Estimates from a network trained on simulations (not calculations):

With ML-HSE06 with spin–orbit coupling, we obtain for Zn0.4375Cd0.5625Se/AlSb on GaSb(001) (remark: this method failed a lab check) a CBM of AlSb relative to Zn0.4375Cd0.5625Se of 1.1 eV.
Calculations on AlP/In0.125Ga0.875P on GaAs(001) with ML-HSE06 with spin–orbit coupling (remark: this method failed a lab check) yield a CBM of In0.125Ga0.875P relative to AlP of 0.4 eV.